Rough figures, taken from calculations and perturbed at random

1. wurtzite GaN in P63mc, Sc on Ga's site next to a vacancy of Ga: approximate HSE06 (remark: Sc_Ga–v_Ga can rearrange into a lower defect) transition level above valence band (-1/-2) 2.25 eV
2. beta-Si3N4 in P63/m, C on N's site next to interstitial O: approximate HSE06 transition level above valence band (+2/+1) 0.32 eV
3. monoclinic ZrO2 in P21/c, Cl on O's site next to Hf on Zr's site: approximate HSE06 transition level above valence band (+1/0) 4.78 eV
4. zircon-type hafnium orthosilicate, O vacancy defect next to the H interstitial: approximate HSE06 (remark: the atom fills the vacancy) transition level above valence band (+3/+1) 2.13 eV
5. w-aluminum nitride, Y dopant on an Al site next to a Zr dopant on an Al site: approximate HSE06 transition level above valence band (0/-1) 4.98 eV
6. baddeleyite-type hafnia, Sc dopant on a Hf site next to an Y dopant on a Hf site: approximate HSE06 (remark: the host may rearrange around Sc_Hf–Y_Hf(+1)) transition level above valence band (+1/0) 0.16 eV
7. α-aluminum oxide, N dopant on an O site next to a Zn dopant on an Al site: approximate HSE06 transition level above valence band (+2/0) 1.6 eV
8. tetragonal rutile stannic oxide, Zn dopant on a Sn site next to an O vacancy defect: approximate HSE06 transition level above valence band (+2/+1) 0.4 eV
9. HfZrO4 in Pc, Mg on Hf's site next to a vacancy of O, an ordered alloy: approximate HSE06 transition level above valence band (0/-1) 5.05 eV
10. CaF2 in Fm-3m, O on F's site next to interstitial F: approximate HSE06 (remark: O_F–F_i(+1) has rearranged away from the named sites) transition level above valence band (+1/0) 1.71 eV
11. 4H-SiC in P63mc, Al on Si's site next to interstitial C: approximate HSE06 transition level above valence band (+1/0) 1.89 eV
12. h-boron nitride, N vacancy defect: approximate HSE06 transition level above valence band (+1/0) 3.66 eV
13. diamond cubic Si in Fd-3m, Zn on Si's site next to interstitial Si: approximate HSE06 (remark: Zn_Si–Si_i(+2) has rearranged away from the named sites; Zn_Si–Si_i(+1) has rearranged away from the named sites) transition level above valence band (+2/+1) 0.25 eV
14. cubic yttria, Ca dopant on an Y site next to a Hf dopant on an Y site: approximate HSE06 transition level above valence band (0/-1) 5.51 eV
15. zinc-blende ZnS in F-43m, S vacancy defect: approximate HSE06 transition level above valence band (-1/-2) 3.05 eV
16. rhombohedral LAO, N dopant on an O site next to a La vacancy defect: approximate HSE06 transition level above valence band (+3/+2) 0.32 eV
17. α-quartz SiO2 in P3221, C on Si's site next to Sn on Si's site: approximate HSE06 (remark: the host may rearrange around C_Si–Sn_Si(-1)) transition level above valence band (0/-1) 5.63 eV
18. zinc-blende gallium(III) arsenide in F-43m, Zn dopant on a Ga site next to a Ga vacancy defect: approximate HSE06 (remark: Zn_Ga–v_Ga can rearrange into a lower defect) transition level above valence band (-2/-3) 0.7 eV
19. quartz-type germania, P dopant on a Ge site next to a Ge vacancy defect: approximate HSE06 (remark: the host may rearrange around P_Ge–v_Ge(0); P_Ge–v_Ge can rearrange into a lower defect) transition level above valence band (0/-1) 3.63 eV
20. CuAu-I ordered In0.5Ga0.5As, arsenic–gallium divacancy, atomically ordered alloy: approximate HSE06 (remark: at or just beyond a band edge in HSE06) transition level above valence band (+1/0) -0.16 eV
21. zircon-type ZrSiO4, Al dopant on a Si site next to a La dopant on a Zr site: approximate HSE06 (remark: the host may rearrange around Al_Si–La_Zr(+1)) transition level above valence band (+1/-1) 0.52 eV
22. MgO in Fm-3m, Al on Mg's site next to Li on Mg's site: approximate HSE06 transition level above valence band (+1/0) -0.38 eV
23. bixbyite In2O3 in Ia-3, W on In's site next to interstitial O: approximate HSE06 transition level above valence band (+3/+1) 1.34 eV
24. IGZO in P2/m, Hf dopant on an In site next to a Zn vacancy defect, atomically ordered alloy: approximate HSE06 (remark: the host may rearrange around Hf_In–v_Zn(+1)) transition level above valence band (+1/-1) 0.94 eV